* NiIr3 in Pm-3m: ML-DFT-r2SCAN imaginary dielectric function ε2 (interband only) at 1.25 eV 63
* ordered V3W0.5Mo1.5 in P2_1/m: ML-DFT-r2SCAN imaginary dielectric function ε2 (interband only) at 1.25 eV 30.7
* Ir2WAu in I4/mmm: ML-DFT-r2SCAN imaginary dielectric function ε2 (interband only) at 1.25 eV 31.4
* YCaAgIn in Amm2: ML-DFT-r2SCAN imaginary dielectric function ε2 (interband only) at 1.25 eV 23.3
* NiBi4 in Ccce: ML-DFT-r2SCAN imaginary dielectric function ε2 (interband only) at 1.25 eV 42.1
* Fe6SiPd6Rh3 in F-43m: ML-DFT-r2SCAN imaginary dielectric function ε2 (interband only) at 1.25 eV 29.5
* Tb4Sc2Cd14Pd17 in P6_3/mmc: ML-DFT-r2SCAN imaginary dielectric function ε2 (interband only) at 1.25 eV 24.7
* CaZn2Si2 in Immm: ML-DFT-r2SCAN imaginary dielectric function ε2 (interband only) at 1.25 eV 13.9
* Tm8Sb3As3P2 in P6/mmm: ML-DFT-r2SCAN imaginary dielectric function ε2 (interband only) at 1.25 eV 11.1
* Ba2Mg2In8AgAu4 in R-3: ML-DFT-r2SCAN imaginary dielectric function ε2 (interband only) at 1.25 eV 35.5
* Sn11SbTe12S in Fmm2: ML-r2SCAN+rVV10 imaginary dielectric function ε2 (interband only) at 1.25 eV 41.2
* Hf4Cu6Sb6Pd5Pt in Pm: ML-DFT-r2SCAN imaginary dielectric function ε2 (interband only) at 1.25 eV 23.4
* BiIr3O8 in P6_3mc: ML-DFT-r2SCAN imaginary dielectric function ε2 (interband only) at 1.25 eV 7.2
* DyAl6FeCu4Pd4 in C2/m: ML-DFT-r2SCAN imaginary dielectric function ε2 (interband only) at 1.25 eV 33.2
* NbNiPtGa in F-43m: ML-DFT-r2SCAN imaginary dielectric function ε2 (interband only) at 1.25 eV 27.2
* NdIn4Cd in F-43m: ML-DFT-r2SCAN imaginary dielectric function ε2 (interband only) at 1.25 eV 50.6
* Mg2Ru2In in P4/mbm: ML-DFT-r2SCAN imaginary dielectric function ε2 (interband only) at 1.25 eV 22.2
* SrLaAu10 in Pmmm: ML-DFT-r2SCAN imaginary dielectric function ε2 (interband only) at 1.25 eV 15.6
* MgYb2Si3 in Pnnm: ML-DFT-r2SCAN imaginary dielectric function ε2 (interband only) at 1.25 eV 16.2
* Ca3ZrN in Pm-3m: ML-DFT-r2SCAN imaginary dielectric function ε2 (interband only) at 1.25 eV 13.4
* AlVPd16 in F-43m: ML-DFT-r2SCAN imaginary dielectric function ε2 (interband only) at 1.25 eV 44.0
* TiNiRhAg in Pmmm: ML-DFT-r2SCAN imaginary dielectric function ε2 (interband only) at 1.25 eV 40.9
* Cu14AuAl in Amm2: ML-DFT-r2SCAN imaginary dielectric function ε2 (interband only) at 1.25 eV 13.6
* La3ZnSn3 in C2/m: ML-DFT-r2SCAN imaginary dielectric function ε2 (interband only) at 1.25 eV 20.9